According to ML-r²SCAN on a learned potential's paths, $\mathrm{Mg_{i}}$ migration in MgO (magnesium monoxide) (ion charge: 2, path: the easiest) has an E$_m$ of 0.87 eV.